ML estimates.

formula  method  remark  result
amorphous Si0.8Zr0.2O1.71N0.19 on monolayer MoSe2  ML-r²SCAN with hybrid band edges  a learned potential made the glass; this method failed a lab check  CBO (Si0.8Zr0.2O1.71N0.19 relative to MoSe2) 2.13 eV
Si covered by Hf0.1Si0.9O2  ML-r²SCAN with hybrid band edges  a learned potential made the glass; this method failed a lab check  CBO (Si0.9Hf0.1O2 relative to Si) 2.95 eV
Ge covered by MgP0.26O0.61  ML-r²SCAN with hybrid band edges  a learned potential made the glass; this method failed a lab check  CBO (Mg1O0.61P0.26 relative to Ge) 1.55 eV
single-layer MoTe2 covered by Al0.8Er0.2O1.5  ML-r²SCAN with hybrid band edges  a learned potential made the glass; this method failed a lab check; 4f levels left out  CBO (Al0.8Er0.2O1.5 relative to MoTe2) 1.82 eV
Si covered by Ho2Ca2O5  ML-r²SCAN with hybrid band edges  a learned potential made the glass; this method failed a lab check; 4f levels left out  CBO (Ho2Ca2O5 relative to Si) 1.34 eV
amorphous Hf0.7Sc0.3O1.13N0.48 on 4H-SiC  ML-r²SCAN with hybrid band edges  a learned potential made the glass; this method failed a lab check  CBO (Hf0.7Sc0.3O1.13N0.48 relative to 4H-SiC) 0.13 eV
GaN covered by Sn0.7Tb0.3O1.85  ML-r²SCAN with hybrid band edges  a learned potential made the glass; this method failed a lab check; 4f levels left out  CBO (Sn0.7Tb0.3O1.85 relative to GaN) -0.63 eV
amorphous Hf0.7Ga0.3O1.85 on SiGe  ML-r²SCAN with hybrid band edges  a learned potential made the glass; this method failed a lab check  CBO (Hf0.7Ga0.3O1.85 relative to SiGe) 1.65 eV